Cu2BeSiO2S2 (C2), S vacancy by ML-r²SCAN with HSE06 band edges (remark: further charges may be stable) → transition level above valence band (0/-1) 2.09 eV
VB on Si(001) by ML-r²SCAN with HSE06 band edges (remark: this method failed a lab check) → electron barrier 0.51 eV
Hg3As2O6 (P-1, triclinic), (101)-oriented surface by ML-DFT-r2SCAN → ionization potential 6.86 eV
Sr8Cu4SiO15 (Pna21, orthorhombic) by ML-DFT-r2SCAN → mean electron effective mass 4.0 electron masses
Ga–Ge–As–Te–S glass (11 at.% Ga, 27 at.% Ge, 7 at.% As, 31 at.% Te and 24 at.% S) by an ML model of a learned potential → density 4.58 g/cm³
BaCa4Pd (P21/m) by ML-DFT-r2SCAN → estimated band gap 0.00 eV
Hf5Ga2C3 (R-3m, rhombohedral) by ML-DFT-r2SCAN (remark: without LO-TO splitting) → highest zone-center phonon frequency 622 cm⁻¹
Ba2Ag2AsP (P-6m2, hexagonal) by ML-r²SCAN+rVV10 → mean electron effective mass 0.44 electron masses
SiMgAlOx glass (Si:Mg:Al = 61:29:10) by ML-r²SCAN+rVV10 (remark: a learned potential made the glass) → Young's modulus 85 GPa
tetragonal In(110)/cubic BaSe(100) interface by ML-r²SCAN+rVV10 with HSE06 band edges (remark: this method failed a lab check) → electron barrier 0.79 eV
1L Sb2Te3 contacted by Pb(100) by ML-r²SCAN+rVV10 → unrelaxed work of separation 0.40 J/m²
amorphous Ga56Hf26La18 oxide by ML-r²SCAN with HSE06's shift (remark: a learned potential made the glass; this method failed a lab check) → estimated Tauc gap 4.69 eV
Zr6OS2 (Pnnm, orthorhombic), (101)-oriented surface by ML-DFT-r2SCAN → surface energy 1.52 J/m²
cubic ZnAl2S4(110) on top of rhombohedral BaSiF6(10-10), coincidence cell 2 by ML-r²SCAN+rVV10 with HSE06 band edges → valence offset (film less substrate) 4.19 eV
monoclinic TaON(111) on top of tetragonal BaS3(001) by ML-r²SCAN+rVV10 (remark: this method failed a lab check) → work of separation 0.68 J/m²
CuAu(101) on NaTaO3(001) (orthorhombic perovskite structure) by ML-r²SCAN+rVV10 (remark: this method failed a lab check) → work of separation 0.73 J/m²